{"formula": "Si₀.₃₃As₀.₀₆Sb₀.₁₁Se₀.₅ glass", "xc": "ML-r2SCAN+rVV10", "remark": "a learned potential made the glass", "density [g/cm³]": 3.72}